ML-r2SCAN meta-GGA gives crystalline RhYC2 on amorphous Al2O3 with 4.5 O/nm² between them (remark: a learned potential made the glass; this method failed a lab check) an effective work function (EWF) of 4.0 eV.
ML-r2SCAN meta-GGA predicts that crystalline WZrC$_2$/HfSiO$_4$ (remark: a learned potential made the glass; this method failed a lab check) has an effective work function (EWF) of 4.3 eV.
ML-r2SCAN meta-GGA predicts that crystalline HfTaN$_2$/HfSiO$_4$, interfacial oxygen 7 nm⁻² (remark: a learned potential made the glass; this method failed a lab check) has an effective work function (EWF) of 4.8 eV.
ML-r2SCAN meta-GGA predicts that GaNi on amorphous SiO2 (remark: a learned potential made the glass; this method failed a lab check) has an effective work function (EWF) of 4.3 eV.
ML-r2SCAN meta-GGA predicts that Ru$_3$Bi/ZrO$_2$ (remark: a learned potential made the glass; this method failed a lab check) has an effective work function (EWF) of 4.4 eV.
ML-r2SCAN meta-GGA predicts that OsTi/ZrO$_2$, interfacial oxygen 2 nm⁻² (remark: a learned potential made the glass; this method failed a lab check) has an effective work function (EWF) of 3.9 eV.
ML-r2SCAN meta-GGA predicts that Ru3Be on amorphous HfO2 (remark: a learned potential made the glass; this method failed a lab check) has an effective work function (EWF) of 4.3 eV.
ML-r2SCAN meta-GGA predicts that crystalline IrPt/Al$_2$O$_3$ (remark: a learned potential made the glass; this method failed a lab check) has an effective work function (EWF) of 5.5 eV.